- monolayer MoSSe (Se side down) on Rh(110): ML-r2SCAN+rVV10 unrelaxed work of separation 1.6 J/m²
- Tl2CeSb2S6 (space group C2/m): ML-DD-r2SCANH with spin-orbit coupling estimated band gap 1.2 eV
- TiS on β-Ga2O3(001): ML-DFT (r2SCAN) interface energy -1.7 J/m²
- Ga4 La1 Ru1(112) slab (space group Cmcm, No. 63): ML-DFT (r2SCAN) work function 3.9 eV
- Ni3Sb/GaP (110) metal-semiconductor junction: ML-DFT (r2SCAN) interface energy 0.6 J/m²
- MgF2 (110)/Cu (111) interface: ML-r2SCAN+rVV10 with HSE06 band edges electron barrier 3.0 eV
- amorphous B65La35 oxide: ML-DFT (r2SCAN) (remark: a learned potential made the glass) static dielectric constant 12
- Si10As9 (space group C222), (011) surface: ML-DFT (r2SCAN) ionization energy 5.3 eV
- Ta3Ru4Cu (space group Im-3m), (110) surface: ML-DFT (r2SCAN) surface energy 2.6 J/m2
- Sr3BiN (space group Pm-3m), neutral N vacancy, N-rich: ML-DFT (r2SCAN) formation energy 2.4 eV
- Lu1 Nb2 O6 V1 (space group R3, No. 146): ML-r2SCAN+U (remark: without LO-TO splitting) highest zone-center phonon frequency 665 cm-1
- TiSb2/Ge (110) metal-semiconductor junction: ML-DFT (r2SCAN) interface energy 0.9 J/m²
- amorphous SiO2–HfO2 dielectric stack incorporating a layer of Mo–Ga–O with cation fractions of 50% Mo and 50% Ga: ML-DFT (r2SCAN) (remark: a learned potential made the glass; this method failed a lab check; the HfO2 is largely crystalline) threshold shift -0.02 V
- La3 O7 Ta1 (space group Cmcm, No. 63), Vac_{La} migration, ion charge: 3, path: the easiest: ML-HSE06 on a learned potential's paths migration barrier 1.8 eV
- Fm-3m Pt(111) on Pbcn MgNb2O6(110), fit 4: ML-r2SCAN+rVV10 with HSE06 band edges (remark: this method failed a lab check) electron barrier 2.0 eV
- Li3PO4 (110)/Cu (001) interface: ML-r2SCAN+rVV10 with HSE06 band edges electron barrier 4.5 eV
- monoclinic TaSb2 (10-1)/orthorhombic SrCaGe (100): ML-r2SCAN+rVV10 with HSE06 band edges (remark: this method failed a lab check) electron barrier 0.7 eV
- Ge1 La1 Ni1 (space group P21/c, No. 14): ML-DFT (r2SCAN) plasma frequency 1.8 eV
- Cs6 Ni3 P4 Sb2 (space group Cmcm, No. 63), P vacancy defect (VP): ML-hybrid DFT (HSE06) (remark: further charges may be stable) transition level above valence band (0/-1) 1.2 eV
- Ta2O5 (100)/NiAl (110) interface: ML-r2SCAN+rVV10 (remark: this method failed a lab check) work of separation 0.8 J/m²
- WBe–a-Al2O3 interface: ML-DFT (r2SCAN) (remark: a learned potential made the glass) unrelaxed work of separation 2.5 J/m²
- Rb7BaSbTe3 (space group Immm): ML-DFT (r2SCAN) formation energy -1.1 eV/atom
- two-layer NiSeO3 slab: ML-r2SCAN+rVV10 (remark: this method failed a lab check) work of separation 0.34 J/m²
- As2 Ir2 Ti1 Zr1 (space group Pm, No. 6): ML-DFT (r2SCAN) hole mass 0.6 m_e
- Ca1 O5 Ti2 (space group Pbam, No. 55), native Ca interstitial (Ca_{i}), under the most favorable growth conditions for the defect: ML-r2SCAN with HSE06 band edges (remark: further charges may be stable) formation energy with Fermi level in mid gap 0.5 eV
- R-3m Ba2PCl(10-14) on Ia-3 Sc2O3(100): ML-r2SCAN+rVV10 with HSE06 band edges valence offset (film less substrate) 3.2 eV
- Al1 Co1(001) slab (space group P4/mmm, No. 123): an ML model of the study of adsorption in HSE06+D4 (starting from r2SCAN's structures) adsorption energy of OH by HSE06+D4 -1.7 eV
- Sb1 Sc2 Sn1(10-14) slab (space group R-3m, No. 166): ML-DFT (r2SCAN) surface energy 0.6 J/m2
- Nb3Al (triniobium aluminide) (space group P4/mmm, No. 123), (111) facet: ML-DFT (r2SCAN) work function 4.1 eV
- TaS2 on F-terminated diamond(110): ML-r2SCAN with HSE06 band edges (remark: this method failed a lab check) electron barrier 1.2 eV
- Lu1 O6 Y3 (space group C2, No. 5), substitutional Zr impurity at the Lu site (ZrLu): ML-r2SCAN with HSE06 band edges (remark: further charges may be stable) transition level above valence band (+1/0) 4.9 eV
- monolayer HfS2 on PdBi2: ML-r2SCAN+rVV10 with HSE06 band edges (remark: this method failed a lab check) electron barrier 0.2 eV